Estimated by a model fitted to DFT

With ML-HSE06, we obtain for the (Lu_Hf–Sr_Hf) defect complex in HfO₂ (space group Pca2₁, no. 29) (remark: shallow levels aren't counted) an ε(-/3-) − Ev of 1.45 eV.